Estimates for ideal, clean interfaces

body-centered cubic Mo (110) on a cubic SrO (100) substrate
functional: ML-r²SCAN+rVV10
remark: this method failed a lab check: work of separation
interfacial work of separation: 1.14 J/m²

Fm-3m MgSe(100) on Fm-3m CaTe(100)
functional: ML-r²SCAN+rVV10
interfacial work of separation: 0.36 J/m²

fcc Cu (100) on a cubic ScPtSb (110) substrate
functional: ML-r²SCAN+rVV10
remark: this method failed a lab check: work of separation
interfacial work of separation: 2.57 J/m²

tetragonal Ba2ZrO4 (001) on a monoclinic AlNbO4 (001) substrate
functional: ML-r²SCAN+rVV10
interfacial work of separation: 0.73 J/m²

monoclinic MgGeO3 (110) on a rhombohedral Ca2PI (0001) substrate
functional: ML-r²SCAN+rVV10
interfacial work of separation: 0.25 J/m²

P4/mmm TiAl(110) on Fm-3m RbH(110)
functional: ML-r²SCAN+rVV10
remark: this method failed a lab check: work of separation
interfacial work of separation: 0.89 J/m²

P4/mmm MnIr(110) on Pnma Pt3Ge2(100)
functional: ML-r²SCAN+rVV10
interfacial work of separation: 3.95 J/m²

Zn(0001) on Nb2O5(111) (B-type pentoxide structure)
functional: ML-r²SCAN+rVV10
remark: this method failed a lab check: a work of adhesion's change between two substrates
interfacial work of separation: 0.47 J/m²

hexagonal Nb5N6 (0001) on a face-centered cubic Th (111) substrate
functional: ML-r²SCAN+rVV10
interfacial work of separation: 2.65 J/m²

orthorhombic BiVO4 (010) on a monoclinic InTaO4 (010) substrate
functional: ML-r²SCAN+rVV10
interfacial work of separation: 1.41 J/m²

cubic Laves phase LuIr2 (100) on a tetragonal Cr5B3 (001) substrate
functional: ML-r²SCAN+rVV10
interfacial work of separation: 5.1 J/m²

V(110) on ZnAl2O4(001) (spinel structure)
functional: ML-r²SCAN+rVV10
remark: this method failed a lab check: a work of adhesion's change between two substrates
interfacial work of separation: 1.81 J/m²

V (110) bonded to OsO2 (101)
functional: ML-r²SCAN+rVV10
remark: this method has passed no lab check, and failed one on pairs that react
interfacial work of separation: 5.8 J/m²

face-centered cubic Al (111) on a MgCu2-type ScNi2 (110) substrate
functional: ML-r²SCAN+rVV10
interfacial work of separation: 3.81 J/m²

cubic YPt3 (110) on a rhombohedral KHoS2 (10-14) substrate
functional: ML-r²SCAN+rVV10
remark: this method failed a lab check: work of separation
interfacial work of separation: 1.85 J/m²

orthorhombic AlGaN2 (010) [wurtzite (10-10)] on a tetragonal BaAu2O4 (100) substrate
functional: ML-r²SCAN+rVV10
interfacial work of separation: 2.09 J/m²